Estimates from a network trained on simulations for materials that may not exist (not first-principles results)

Calculations on the Zn_i defect in Ba2ZnO3 (barium zinc oxide) (Pnma, No. 62) with ML-r2SCAN with HSE06 band edges (remark: further charges may be stable) yield a (+/0) donor level above the valence band of 3.30 eV.
Calculations on Fe on Ge's site in CdGeN2 (Pna21) with ML-HSE06 (remark: further charges may be stable) yield a (+/0) donor level above the valence band of 0.72 eV.
With ML-HSE06, we obtain for P on O's site in Nb2GeP8O25 (P-1) (remark: further charges may be stable) a (+/0) donor level above the valence band of 1.38 eV.
With ML-r2SCAN with HSE06 band edges, we obtain for the P_Ge defect in Ge (P6_3/mmc, No. 194) (remark: further charges may be stable) a (+/0) donor level above the valence band of 0.46 eV.
Calculations on the Al_Be defect in HgBeTe2 (mercury beryllium telluride) (I-42d, No. 122) with ML-DD-RSH-CAM (remark: further charges may be stable) yield a (+/0) donor level above the valence band of 2.05 eV.
Calculations on the Fe_Si defect in SSeSi (Cmmm, No. 65) with ML-r2SCAN+rVV10 with HSE06 band edges (remark: further charges may be stable) yield a (+/0) donor level above the valence band of 0.16 eV.
Calculations on interstitial O in MgO (P63mc) with ML-HSE06 (remark: further charges may be stable) yield a (+/0) donor level above the valence band of 0.53 eV.
With ML-HSE06, we obtain for the Sn_Sb defect in Ag24S32Sb7V (Cm, No. 8) (remark: further charges may be stable) a (+/0) donor level above the valence band of 0.09 eV.